Calculated results with some random noise added

approximate HSE06 hybrid DFT gives Al replacing B complexed with C replacing N (Al_B–C_N) in hexagonal boron nitride a transition level above valence band (0/-1) of 2.29 eV.

approximate HSE06 hybrid DFT predicts that La replacing Al complexed with Zn replacing Al (La_Al–Zn_Al) in sapphire (aluminum(III) oxide) has a binding energy (positive if they attract) (La_Al(+1) + Zn_Al(0) → La_Al–Zn_Al(+1)) of 0.53 eV.